Machine-learning estimates, not calculations

ML-HSE06 run on monoclinic hafnium oxide [P2₁/c, No. 14], interstitial Na atom adjacent to a N-for-O substitution (Naᵢ–N_{O}) finished: binding energy (positive if they attract) (N_O(+5) + Na_i(+1) → N_O–Na_i(+6)) = -0.49 eV